Estimated by a model fitted to DFT

Q: What does ML-estimated r2SCAN+rVV10 give for Sn (100) grown on TiRe (111)?
A: The work of separation is 3.58 J/m^2.

Task: estimate the ML-estimated r2SCAN+rVV10 result for Tl2PtCl6 (111) grown on Ca2SnO4 (010).
Answer: work of separation 0.88 J/m^2

Task: estimate the ML-estimated r2SCAN+rVV10 result for TiO (001) grown on VN (100).
Answer: work of separation 2.13 J/m^2

Task: estimate the ML-estimated r2SCAN+rVV10 result for RuAl2 (001) grown on Y2SiO5 (11-1).
Answer: work of separation 1.39 J/m^2

Q: What does ML-estimated r2SCAN+rVV10 give for P63/mmc Re(10-10) on I-42d CdSnAs2(110) (remark: this method failed a lab check: work of separation)?
A: The work of separation is 2.67 J/m^2.

Q: What does ML-estimated r2SCAN+rVV10 give for P-6m2 ZrTe(10-10) on F-43m InAs(100) (remark: this method failed a lab check: work of separation)?
A: The work of separation is 0.43 J/m^2.

Task: estimate the ML-estimated r2SCAN+rVV10 result for Fm-3m Cu(111) on I4/mmm Ba4As2O(101) (remark: this method failed a lab check: work of separation).
Answer: work of separation 1.22 J/m^2

Q: What does ML-estimated r2SCAN+rVV10 give for TiAl (001) grown on NaCl (100) (remark: this method failed a lab check: work of separation)?
A: The work of separation is 0.37 J/m^2.